These calculated values have been blurred a little, so none is exact.

Turning to a Li3TaO4(001)/MgGeAs2(001) heterostructure, the approximate r2SCAN+rVV10 with HSE06 band edges conduction band offset ΔEc (positive if lower in the substrate) amounts to about 0.5 eV.
The approximate r2SCAN+rVV10 with HSE06 band edges prediction for the conduction band offset ΔEc (positive if lower in the substrate) of a SrMg2Bi2(0001)/GaSb(110) heterostructure is -0.09 eV.
Checked the approximate r2SCAN+rVV10 with HSE06 band edges conduction band offset ΔEc (positive if lower in the substrate) for a NaRhO2(0001)/TlF(001) heterostructure and got about 1.67 eV.
For the conduction band offset ΔEc (positive if lower in the substrate) for a Na3P(0001)/Zn2PN3(100) heterostructure, the approximate r2SCAN+rVV10 with HSE06 band edges value is -1.32 eV.
The predicted conduction band offset ΔEc (positive if lower in the substrate) for Pbam PbZrO3(001) on F-43m ScNiSb(100), using approximate r2SCAN+rVV10 with HSE06 band edges, is about 0.05 eV.
Our approximate r2SCAN+rVV10 with HSE06 band edges estimate of the conduction band offset ΔEc (positive if lower in the substrate) for P-4m2 InGaP2(112) [zincblende (110)] on Cmcm InI(111) is 0.2 eV.
Applied to Fm-3m BaS(100) on Fm-3m K2PdCl6(100), approximate r2SCAN+rVV10 with HSE06 band edges gives the conduction band offset ΔEc (positive if lower in the substrate) as 2.32 eV.
Density functional theory with approximate r2SCAN+rVV10 with HSE06 band edges puts the conduction band offset ΔEc (positive if lower in the substrate) for an AlGaAs2(112) [zincblende (110)]/ZnGa2O4(110) heterostructure at about 0.2 eV.
Approximate r2SCAN+rVV10 with HSE06 band edges predicts the conduction band offset ΔEc (positive if lower in the substrate) for a MoO3(100)/Rb2SnCl6(111) heterostructure to be about -2.0 eV.
The approximate r2SCAN+rVV10 with HSE06 band edges functional places the conduction band offset ΔEc (positive if lower in the substrate) for a Cu2MgSiS4(010)/Cs2ZrCl6(111) heterostructure at 0.5 eV.
For reference, the approximate r2SCAN+rVV10 with HSE06 band edges conduction band offset ΔEc (positive if lower in the substrate) for a GeSb2Te4(0001)/CaMoO4(001) heterostructure is about -0.82 eV.
In this work, the conduction band offset ΔEc (positive if lower in the substrate) for a Ge2Sb2Te5(0001)/tetragonal BaTiO3(110) heterostructure at the approximate r2SCAN+rVV10 with HSE06 band edges level is -0.6 eV.
Approximate r2SCAN+rVV10 with HSE06 band edges predicts the conduction band offset ΔEc (positive if lower in the substrate) for a Tl2PtCl6(111)/Rb2TeCl6(111) heterostructure to be -1.30 eV.
Approximate r2SCAN+rVV10 with HSE06 band edges conduction band offset ΔEc (positive if lower in the substrate) for a Sr4As2O(001)/Ga2AsP(001) [zincblende (100)] heterostructure: about -0.1 eV.
Based on approximate r2SCAN+rVV10 with HSE06 band edges, the conduction band offset ΔEc (positive if lower in the substrate) for a KPrS2(10-14)/Rh2S3(100) heterostructure (remark: 4f levels left out) is estimated at about 0.9 eV.
Property: conduction band offset ΔEc (positive if lower in the substrate); system: Pm-3m SrTiO3(110) on Cmc21 HfGeTe4(010); approximate r2SCAN+rVV10 with HSE06 band edges value: 0.29 eV.
Our approximate r2SCAN+rVV10 with HSE06 band edges estimate of the conduction band offset ΔEc (positive if lower in the substrate) for Fdd2 Ag2O3(110) on P63/m Si3N4(10-10) is about -4.19 eV.
